These notes report only estimates from a machine-learned model of what the named methods would give, not calculations or measurements. Some random noise has been added.

If ML-r2SCAN is used for Si substituting for Ge where LaSi meets Ge(001) (remark: an idealized interface), the resulting dopant segregation energy (positive if the dopant prefers the semiconductor interior to every interface site) is 0.1 eV.
For Sr on SiGe(001) with In occupying one Si site at the interface (remark: an idealized interface), the bulk-to-interface segregation energy at the ML-r2SCAN level of theory is -1.4 eV.
Based on ML-HSE06, the binding energy (energy released when two neutral defects form a neutral pair) for the nearest-neighbour pair of the In vacancy and Mo on the In sublattice in In2O3 (Ia-3) is estimated at 3.4 eV.
The entry for a complex of a vacancy and the Cd_Ge substitutional defect at nearest-neighbour separation in Ge (Fd-3m) records the ML-HSE06 pair stabilization energy (energy saved by combining two neutral defects into a neutral complex) as 1.5 eV.
ML-HSE06 binding energy of the added interstitial for germanium containing interstitial Li attached to a vacancy whose nearest neighbours include one B (remark: all defects neutral): 2.27 eV.
Estimated impurity-modified work of separation for an interface holding S at a dose of 8.3e14 cm^-2 between W(110) and Ti2N(111) (anti-rutile structure) (remark: not checked against measurements) (ML-r2SCAN): 1.1 J/m2.
